Estimates from a network trained on simulations for possibly hypothetical materials.

We ran ML-r²SCAN+U on SrBiCuAsO6 (Pc) and found that its shear elastic modulus is 54 GPa.